Predictions of a model fitted to DFT for materials that may not exist (not simulated directly)

Task: estimate the ML-r2SCAN with HSE06 band edges result for RhSi on AlSb(110) (remark: this method failed a lab check).
Answer: electron injection barrier 0.93 eV

Q: What does ML-r2SCAN with HSE06's shift give for amorphous In2O3-GeO2-TeO2 (molar ratio 47.1:44.1:8.8) (remark: a learned potential made the glass; this method failed a lab check)?
A: The estimated band gap energy by the Tauc method is 2.64 eV.

Task: estimate the ML-r2SCAN+rVV10 result for the interchange of one Li atom and one P atom in LiPTe3 (space group #11) (charge: 0).
Answer: formation energy of a pair of neighbouring anti-site defects 0.87 eV

Q: What does ML-r2SCAN+rVV10 with HSE06 band edges give for antisite Se on the Te sublattice (Se_Te) in Mg3TeSe2 (space group #9) (at the allowed chemical potentials that minimize its formation energy) (remark: further charges may be stable)?
A: The formation energy for E_F in the middle of the band gap is 0.02 eV.

Task: estimate the ML-HSE06+D3 result for Y2InAlTe6 (space group #160).
Answer: estimated band-gap energy 1.03 eV

Task: estimate the ML-hybrid DFT (HSE06) result for Cs2PdBa (space group #63).
Answer: E_form -0.10 eV per atom

Task: estimate the ML-r2SCAN+rVV10 result for amorphous La2O3-ZrO2-GeO2 (molar ratio 48.1:43:8.9) (remark: a learned potential made the glass).
Answer: modulus of elasticity 92 GPa

Q: What does ML-DFT (r2SCAN) give for Mg2SbSe4 (space group #111)?
A: The unscreened plasma frequency is 1.88 eV.

Task: estimate the ML-DFT (r2SCAN) result for InTaO4 (space group C2/c).
Answer: isotopically pure average lattice thermal conductivity at room temperature (r2SCAN, BTE) 5.7 W/mK

Task: estimate the ML-DFT (r2SCAN) result for NaBiW2O8 (space group P-1).
Answer: electron effective mass m* 2.66 m0

Q: What does ML-DFT (r2SCAN) give for amorphous Co84B12Y4 (remark: a learned potential made the glass)?
A: The gravimetric density is 8.26 g/cc.

Task: estimate the ML-r2SCAN+rVV10 result for Bi4Sb2S3 (space group R-3m).
Answer: estimated band-gap energy 0.00 eV